Crystal; Symmetry; System; Method; Remark; Result
InAl3Sb4; I-42m; -; ML-r²SCAN+rVV10; -; isotopically pure average lattice thermal conductivity at 300 K (r2SCAN, BTE) 20 W m⁻¹ K⁻¹
single-layer WSi2N4 on a MoSi2(110) electrode; -; -; ML-r²SCAN+rVV10 with HSE06 band edges; this method failed a lab check; Schottky barrier Φn 0.8 eV
P63mc AlN(10-10) on Pnma SrNbO3(010); -; -; ML-r²SCAN+rVV10; this method failed a lab check; interfacial work of separation 2.6 J/m2
hexagonal HfFeGa; P-62m; (10-11) surface; ML-r2SCAN; -; surface formation energy 2.2 J/m2